# Estimates from a network trained on simulations

compound; functional; remark; contact angle θ [°]
Ni(001) on top of TaN-terminated ε-Fe2N-structured Ta2N(−12−11); ML-r²SCAN+rVV10; this method failed a lab check; 55